Estimated by a model fitted to DFT

We ran ML-HSE06 hybrid DFT on an arsenic substitutional on oxygen next to an indium substitutional on hafnium in monoclinic HfO₂ in No. 14 and found that its Eb for As_{O}′ + In_{Hf}′ -> (As_{O}-In_{Hf})′′ (positive = bound) is 0.17 eV.

We ran estimated HSE06 hybrid DFT on a barium substitutional on carbon next to a hydrogen substitutional on carbon in 4H-SiC and found that its Eb for neutral pair from neutral constituents (positive = bound) is 3.58 eV.